Approximate values: calculated results with some random noise added.

With the approximate r²SCAN functional, the ε(+/0) − E<sub>v</sub> for the Mg-Sc pair (Mg<sub>Hf</sub>–Sc<sub>Hf</sub>) in ferroelectric orthorhombic hafnium dioxide (remark: the host may rearrange around Mg_Hf–Sc_Hf(+1)) works out to about -0.4 eV.
This section concerns the Li-Mg pair (Li<sub>Zn</sub>–Mg<sub>Zn</sub>) in wurtzite zinc monoxide, whose E<sub>c</sub> − ε(0/-) in approximate HSE06 is 2.19 eV.
Checked the approximate r²SCAN lowest total energy found for defects 3.11 Å apart minus that of the nearest pair in the -2 charge state for the B-C pair (B<sub>Si</sub>–C<sub>N</sub>) in β-trisilicon tetranitride and got about -0.02 eV.
For the Na-Na pair (Na<sub>Sn</sub>–Na<sub>Sn</sub>) in alpha-tin(II) oxide (P4/nmm), the E<sub>b</sub> (> 0 is attractive) for neutral defects at the approximate HSE06 level of theory is -0.32 eV.
Turning to B-vacancy-assisted migration of B-site Sn in cubic BAs (boron monoarsenide) (F-43m, zinc-blende, charge state -2) (remark: The r2SCAN search in 216 sites also met a path whose top is at only about 3.6 eV), the approximate HSE06 3D migration barrier amounts to about 4.00 eV.
For the La-H pair (La<sub>Zr</sub>–H<sub>i</sub>) in zircon-type ZrSiO<sub>4</sub>, the approximate HSE06 E<sub>b</sub> (> 0 is attractive) for neutral defects is 6.0 eV.
Question: For Pt on Si's site next to interstitial H in diamond cubic Si (Fd-3m), what is the E<sub>b</sub> (> 0 is attractive) for Fermi level at the valence band maximum in approximate HSE06? Answer: about 0.7 eV.
Next is the NdN(100)/Cs<sub>2</sub>S(100) interface, where approximate r2SCAN+rVV10 puts the work of separation at 0.49 J/m².
The approximate r²SCAN GB segregation energy E<sub>seg</sub> per defect for the Cu Σ17(530) GB (configuration 2) with S substituting for Cu at the loose site is -1.80 eV.
With exchange and correlation described by approximate r²SCAN, the energy barrier for migration within the (0 0 1) plane for Ta<sub>i</sub> migration in hexagonal MoS<sub>2</sub> (molybdenum(IV) sulfide) (P6<sub>3</sub>/mmc, bulk 2H, charge state 0, unpaired electrons: 5) (remark: In r2SCAN a form with the displaced host atom further from the guest, or the host further rearranged, lies up to 0.6 eV below the lowest compact form; If the spin changes on the way, to 1 unpaired electrons, the barrier in r2SCAN could be as low as 1.76 eV; If the spin changes on the way, to 3 unpaired electrons, the barrier in r2SCAN could be as low as 1.78 eV) is about 2.1 eV.
For reference, the approximate r2SCAN+rVV10 with HSE06 band edges conduction band offset E<sub>c</sub>(GeTe) − E<sub>c</sub>(MgS) for MgS(100) covered by rhombohedral GeTe(11-20) is -1.34 eV.
